Surrogate-model predictions

According to ML-r2SCAN+rVV10, a film of D03 LaMg$_{3}$(111) on cubic Li$_{2}$Te(111) (remark: this method failed a lab check: work of separation) has a work of separation per unit area of 0.74 J/m2. According to ML-r2SCAN+rVV10, a film of tetragonal MoSi$_{2}$(101) on FeB-type ZrGe(010) has a work of separation per unit area of 2.87 J/m2. According to ML-r2SCAN+rVV10, a film of orthorhombic IrSi(011) on NaCl-type LiH(100) (remark: this method failed a lab check: work of separation) has a work of separation per unit area of 1.09 J/m2. At the ML-r2SCAN+rVV10 level, a film of L10 MnPt(110) on tetragonal Bi$_{2}$O$_{2}$Se(101) (remark: this method failed a lab check: work of separation) shows a work of separation per unit area of 1.44 J/m2. According to ML-r2SCAN+rVV10, a film of hexagonal NbSi$_{2}$(10$\bar{1}$1) on orthorhombic SrSi$_{6}$N$_{8}$(010) (remark: this method failed a lab check: work of separation) has a work of separation per unit area of 2.25 J/m2. According to ML-r2SCAN+rVV10, TiAl-terminated Ti$_{3}$AlC(001) with a Ca(001) overlayer (remark: this method has passed no lab check, and failed one on pairs that react) has an interface separation energy of 1.47 J/m2. At the ML-r2SCAN+rVV10 level, a film of half-Heusler HoAuSn(110) on tetragonal SnO$_{2}$(110) shows a work of separation per unit area of 2.29 J/m2. According to ML-r2SCAN+rVV10, polar orthorhombic hafnia-type HfO$_{2}$(210) with a CuAu(101) overlayer (remark: this method failed a lab check: a work of adhesion's change between two substrates) has an interface separation energy of 1.03 J/m2. According to ML-r2SCAN+rVV10, Fd-3m LaMg2(111) on P63/mmc Ti2GaC(0001) has a work of separation per unit area of 2.92 J/m2. At the ML-r2SCAN+rVV10 level, R-3m CuGaO2(11-20) on Immm Li2PdO2(011) shows a work of separation per unit area of 1.52 J/m2. At the ML-r2SCAN+rVV10 level, a film of tetragonal Cr$_{5}$B$_{3}$(112) on α-W(100) shows a work of separation per unit area of 5.73 J/m2. According to ML-r2SCAN+rVV10, a film of fcc Cu(111) on WC-type MoP(10$\bar{1}$0) has a work of separation per unit area of 3.11 J/m2. According to ML-r2SCAN+rVV10, a film of CsCl-type PrHg(111) on CsCl-type SmRh(111) has a work of separation per unit area of 2.68 J/m2. According to ML-r2SCAN+rVV10, a film of tetragonal Ba$_{2}$Nb$_{5}$O$_{9}$(001) on tetragonal CdGeAs$_{2}$(100) (remark: this method failed a lab check: work of separation) has a work of separation per unit area of 1.26 J/m2. At the ML-r2SCAN+rVV10 level, P63cm YInO3(10-10) on I-42m Cu2CdGeTe4(001) shows a work of separation per unit area of 0.78 J/m2. At the ML-r2SCAN+rVV10 level, a film of cubic Fe$_{4}$N(100) on hexagonal ZrNi$_{3}$(10$\bar{1}$1) shows a work of separation per unit area of 5.23 J/m2. According to ML-r2SCAN+rVV10, P63/mmc Cd(0001) on Pm-3m YB6(111) has a work of separation per unit area of 0.92 J/m2. At the ML-r2SCAN+rVV10 level, Pbcm TlF(001) on I-42m Cu2ZnGeSe4(101) shows a work of separation per unit area of 0.33 J/m2. According to ML-r2SCAN+rVV10, Pnnm PtGe2(010) on C2/c CaGa4O7(100) (remark: this method failed a lab check: work of separation) has a work of separation per unit area of 1.52 J/m2. According to ML-r2SCAN+rVV10, R-3c Ni3C(10-14) on I4/mcm W2B(101) has a work of separation per unit area of 5.73 J/m2. At the ML-r2SCAN+rVV10 level, a film of cubic Laves phase PrPt$_{2}$(111) on hexagonal La$_{10}$Si$_{8}$O$_{3}$(10$\bar{1}$0) shows a work of separation per unit area of 2.61 J/m2. At the ML-r2SCAN+rVV10 level, P6/mmm AlB2(10-11) on Fm-3m Au(110) shows a work of separation per unit area of 2.62 J/m2. At the ML-r2SCAN+rVV10 level, a film of orthorhombic Ag$_{3}$Sn(001) on orthorhombic As$_{2}$SO$_{6}$(001) (remark: this method failed a lab check: work of separation) shows a work of separation per unit area of 0.33 J/m2. According to ML-r2SCAN+rVV10, YVO$_{4}$(110) with a Zr(0001) overlayer (remark: this method failed a lab check: a work of adhesion's change between two substrates) has an interface separation energy of 2.28 J/m2.